Machine-learning estimates, not calculations

{"formula": "cubic LaNi2(110)/CsCl-type NdHg(100)", "xc": "ML-predicted r2SCAN+rVV10", "work of separation W_sep [J m⁻²]": 2.76}
{"formula": "hexagonal YCu5(10-10)/anti-Ruddlesden-Popper Ca4P2O(110)", "xc": "ML-predicted r2SCAN+rVV10", "remark": "this method failed a lab check: work of separation", "work of separation W_sep [J m⁻²]": 1.36}
{"formula": "cubic SrTl(110)/monoclinic TiS3(001)", "xc": "ML-predicted r2SCAN+rVV10", "remark": "this method failed a lab check: work of separation", "work of separation W_sep [J m⁻²]": 1.16}
{"formula": "cubic FeNi3(100)/bcc Nb(100)", "xc": "ML-predicted r2SCAN+rVV10", "work of separation W_sep [J m⁻²]": 4.62}